Machine-learning estimates, not calculations

formula; theory; remark; work of separation [J/m²]
Pnma Ir3Si4 (100) covered by C2/m Ni3Sn4 (20-1); ML-r²SCAN+rVV10; -; 2.52
Pmmn Ag3Sn (001) covered by Cmcm CaTi2O4 (001); ML-r²SCAN+rVV10; -; 1.61
Pnma Sr2Ge(100) on Pca21 HfO2(100); ML-r²SCAN+rVV10; -; 0.9
P63/mmc Dy(10-11) on Cmcm Zr3AlN(001); ML-r²SCAN+rVV10; -; 2.6
R-3m RbDyS2(11-20) on R-3m Th3N4(0001); ML-r²SCAN+rVV10; -; 0.9
R-3m Bi2Te3 (0001) covered by P6/mmm SrAg5 (0001); ML-r²SCAN+rVV10; this method failed a lab check: work of separation; 0.89
P6/mmm MgB2 (0001) covered by Pm-3m Cu3Au (100); ML-r²SCAN+rVV10; -; 4.18
P2_1/c Pb2O3 (100) covered by P6_3/mmc MnAs (10-10); ML-r²SCAN+rVV10; this method failed a lab check: work of separation; 1.44
Fm-3m Xe (100) covered by C2/c Cu6Sn5 (110); ML-r²SCAN+rVV10; this method failed a lab check: work of separation; 0.18
Pm-3n Nb3Au (111) covered by I4/mcm W2B (101); ML-r²SCAN+rVV10; -; 5.27
Fm-3m PbS (111) covered by R-3m Cs2O (0001); ML-r²SCAN+rVV10; -; 0.39
P6_3/mmc Tm (10-11) covered by Pm-3n Nb3Te (111); ML-r²SCAN+rVV10; -; 3.02
Pm-3n Mo3Si (100) covered by P6_3/mmc Ru (10-11); ML-r²SCAN+rVV10; -; 5.47
R-3m CuRhO2(10-14) on P3121 BiPO4(0001); ML-r²SCAN+rVV10; -; 0.96
P21/m Ta2Se3(10-1) on I41/amd WB(001); ML-r²SCAN+rVV10; -; 1
Pmn2_1 Cu2ZnSiS4 (010) covered by Fm-3m HfO2 (111); ML-r²SCAN+rVV10; -; 0.73